Values estimated by a neural network for possibly hypothetical materials.

We ran ML-r2SCAN meta-GGA on a NaTi₄O₈(110) slab (No. 216) and found that its γ_surf is 0.74 J/m².
We ran ML-r2SCAN meta-GGA on a MnPt₆Ge(110) slab (No. 123) and found that its γ_surf is 1.77 J/m².